Within ML-HSE, ordered RaSiSb$_{0.25}$As$_{1.75}$ (space group P1) is found to have a formation energy of -0.68 eV/atom.